Surrogate-model predictions

zinc-blende gallium phosphide (F$\bar{4}$3m), defect pair of the Na interstitial and the Cu interstitial
functional: ML-HSE06 hybrid DFT
pair binding energy (Fermi level at the valence band maximum, positive if bound): -0.17 eV

boron arsenide (F$\bar{4}$3m), Br diffusing interstitially, zinc-blende, q=-1
functional: ML-r2SCAN meta-GGA
migration barrier: 1.52 eV

4H-silicon carbide (P6$_{3}$mc), defect pair of a P atom occupying a C lattice site and an As atom occupying a C lattice site
functional: estimated HSE06 hybrid DFT
pair binding energy (As$_\text{C}^{+1}$ + P$_\text{C}^{+1}$ -> (As$_\text{C}$-P$_\text{C}$)$^{+2}$, positive if bound): -0.5 eV

indium phosphide (F$\bar{4}$3m), Pt diffusing interstitially, zinc-blende, q=+2
functional: estimated r2SCAN meta-GGA
migration barrier: 0.99 eV